# Properties predicted by machine learning for real and hypothetical materials (not first-principles results)

* Pbcn CaNb2O6(010) deposited on P-4m2 AlInP2(112) [zincblende (110)]: ML-r2SCAN+rVV10 with HSE06 band edges valence offset (film less substrate) -3.46 eV
* F-43m ZnS(110) deposited on Fd-3m Si(100), coincidence cell 2: ML-r2SCAN+rVV10 with HSE06 band edges valence offset (film less substrate) -1.61 eV
* Pnma CaZrO3(100) on I-42m Cu2CdSiTe4(001): ML-r2SCAN+rVV10 with HSE06 band edges valence offset (film less substrate) -3.16 eV
* I4_1/amd YPO4(100) deposited on I4_1/amd In2S3(001): ML-r2SCAN+rVV10 with HSE06 band edges valence offset (film less substrate) -2.26 eV
* Fd-3m Ge(100) deposited on C2/c BiVO4(010): ML-r2SCAN+rVV10 with HSE06 band edges valence offset (film less substrate) 2.85 eV
* P42/mnm MgF2(110) on I-42d CuAlTe2(110), fit 3: ML-r2SCAN+rVV10 with HSE06 band edges valence offset (film less substrate) -6.50 eV
* Fm-3m NaBr(100) deposited on Pm-3m PbTiO3(100): ML-r2SCAN+rVV10 with HSE06 band edges valence offset (film less substrate) 0.03 eV
* Pbca HfO2(001) deposited on I-4 Cu2ZnSnS4(001): ML-r2SCAN+rVV10 with HSE06 band edges valence offset (film less substrate) -3.48 eV
* R-3c Al2O3(01-12) deposited on I4_1/a NbO2(100): ML-r2SCAN+rVV10 with HSE06 band edges valence offset (film less substrate) -3.31 eV
* F-43m GaP(110) deposited on Imma Zn2SnO4(010) [spinel (110)]: ML-r2SCAN+rVV10 with HSE06 band edges valence offset (film less substrate) 1.81 eV
* P-3m1 MgO2H2(0001) deposited on F-43m CdSe(111)A: ML-r2SCAN+rVV10 with HSE06 band edges valence offset (film less substrate) -1.80 eV
* Fm-3m Li2Se(111) on I4/mcm Ba3TiS5(001): ML-r2SCAN+rVV10 with HSE06 band edges valence offset (film less substrate) -0.83 eV
* Fm-3m SrO(100) deposited on P-31m PbSb2O6(11-20): ML-r2SCAN+rVV10 with HSE06 band edges valence offset (film less substrate) -0.09 eV
* C2/c LaNbO4(010) deposited on P4_2/nmc ZrO2(100), coincidence cell 3: ML-r2SCAN+rVV10 with HSE06 band edges valence offset (film less substrate) -0.51 eV
* P63mc KSnAs(10-10) on Pnma LaLuO3(100), fit 3: ML-r2SCAN+rVV10 with HSE06 band edges valence offset (film less substrate) 3.63 eV
* P63mc CdBr2(0001) [4H polytype] on R-3m GaGeTe(0001): ML-r2SCAN+rVV10 with HSE06 band edges valence offset (film less substrate) -3.21 eV